Estimated by a model fitted to DFT

* wurtzite AlN, K on Al's site next to interstitial N: ML-predicted HSE06 energy gain upon K_Al(-2) + N_i(-3) → K_Al–N_i(-5) -1.67 eV
* HfZrO4 (Pc), Mg occupying one Hf site adjacent to Si on the Zr sublattice, an ordered alloy: ML-predicted HSE06 neutral-state association energy 1.3 eV
* ferroelectric orthorhombic HfO2, Nb in place of one Hf atom next to Zr at a Hf site: estimated HSE06 binding energy (positive if they attract) (Nb_Hf(-1) + Zr_Hf(0) → Nb_Hf–Zr_Hf(-1)) 0.01 eV
* α-Al2O3, Sr_Al-O_i complex: ML-HSE06 binding energy for Sr_Al(0) + O_i(+1) → Sr_Al–O_i(+1) 1.33 eV